Machine-learning estimates for real and hypothetical materials (not calculations):

ML-DFT-HSE06 run on GaNb14Hf7O50 [P1] finished: high-frequency dielectric constant = 4.62
ML-DFT-r2SCAN run on InBi6La17O36 [P1] finished: high-frequency dielectric constant = 4.27
ML-DFT-r2SCAN run on Pt4Zr3HfO16 [Cmcm] finished: high-frequency dielectric constant = 6.61
ML-DFT-HSE06 run on Na3HTe [Pnma] finished: high-frequency dielectric constant = 4.05
ML-DFT-r2SCAN run on Ge3As2Te6 [P6_3mc] finished: electronic contribution to the dielectric constant from r2SCAN = 31.7
ML-DFT-r2SCAN run on LaCsSe2 [R-3m] finished: electronic contribution to the dielectric constant from r2SCAN = 4.85
ML-DFT-HSE06 run on Mo31CrO48 [R3] finished: high-frequency dielectric constant = 6.86
ML-DFT-HSE06 run on NaGdTi2O6 [Pmn21] finished: high-frequency dielectric constant = 5.04
ML-DFT-HSE06 run on W4Mo2Cr9K2O28 [I-42m] finished: high-frequency dielectric constant = 4.97
ML-r2SCAN+U and HSE06 run on PdSrTeO6 [P-31c] finished: high-frequency dielectric constant = 4.13
ML-DFT-r2SCAN run on Ca2Na3PN4 [P2_1] finished: electronic contribution to the dielectric constant from r2SCAN = 4.23
ML-r2SCAN and r2SCAN+rVV10 run on Cd2K2Te2Se [C2/m] finished: high-frequency dielectric constant = 5.38
ML-DFT-r2SCAN run on BiCa16Al15O16N16 [Cm] finished: electronic contribution to the dielectric constant from r2SCAN = 4.08
ML-DFT-r2SCAN run on BiAlSe3 [R3m] finished: electronic contribution to the dielectric constant from r2SCAN = 10.0
ML-DFT-HSE06 run on WCa3O6 [R-3] finished: high-frequency dielectric constant = 3.51
ML-r2SCAN+U and HSE06 run on CaFe8In4V2O24 [C2] finished: high-frequency dielectric constant = 4.81